Surrogate-model predictions

TaB<sub>2</sub>(10-12) grown on LaRu<sub>2</sub>(100); ML-estimated r2SCAN+rVV10; work of interfacial separation: 4.11 J m-2
Cu<sub>2</sub>SnTe<sub>3</sub>(010) grown on TiNiSn(110); ML-estimated r2SCAN+rVV10 (remark: this method failed a lab check: work of separation); work of interfacial separation: 2.32 J m-2
NiGe(101) grown on TiN(100); ML-estimated r2SCAN+rVV10; work of interfacial separation: 1.95 J m-2
BaBiO<sub>3</sub>(111) grown on CsGeI<sub>3</sub>(11-20); ML-estimated r2SCAN+rVV10; work of interfacial separation: 0.75 J m-2
Fd-3m ZrMo2(100) on Pmmn Cu3Ge(001); ML-estimated r2SCAN+rVV10; work of interfacial separation: 3.42 J m-2
Bi<sub>2</sub>TeO<sub>6</sub>(010) grown on LaNbO<sub>4</sub>(010); ML-estimated r2SCAN+rVV10; work of interfacial separation: 1.66 J m-2
ScPt<sub>3</sub>(111) grown on Ru(0001); ML-estimated r2SCAN+rVV10; work of interfacial separation: 4.33 J m-2
P63/mmc Be(0001) on F-43m NbRuSb(110); ML-estimated r2SCAN+rVV10 (remark: this method failed a lab check: work of separation); work of interfacial separation: 2.87 J m-2
Rb<sub>3</sub>AuO(110) grown on TiO<sub>2</sub>(112) (I4<sub>1</sub>/amd); ML-estimated r2SCAN+rVV10; work of interfacial separation: 0.67 J m-2
Ca<sub>3</sub>Ti<sub>2</sub>O<sub>7</sub>(100) grown on Sb<sub>2</sub>Se<sub>3</sub>(100); ML-estimated r2SCAN+rVV10; work of interfacial separation: 0.35 J m-2
TbHg(110) grown on AgInS<sub>2</sub>(101); ML-estimated r2SCAN+rVV10 (remark: this method failed a lab check: work of separation); work of interfacial separation: 2.06 J m-2
Nb<sub>3</sub>Sn(110) grown on PrPt<sub>2</sub>(110); ML-estimated r2SCAN+rVV10; work of interfacial separation: 4.67 J m-2
ScGe<sub>2</sub>(021) grown on rock-salt NbN(100); ML-estimated r2SCAN+rVV10; work of interfacial separation: 1.67 J m-2
Sc(0001)–Fe2P-structured Pd<sub>2</sub>Si(0001) interface; ML-estimated r2SCAN+rVV10 (remark: this method has passed no lab check, and failed one on pairs that react); work of separation (WoS): 3.75 J m-2
TiSi<sub>2</sub>(111) (Fddd) grown on ErSb(100); ML-estimated r2SCAN+rVV10; work of interfacial separation: 1.23 J m-2
Fm-3m NaCl(110) on I-42d CuAlSe2(110); ML-estimated r2SCAN+rVV10; work of interfacial separation: 0.69 J m-2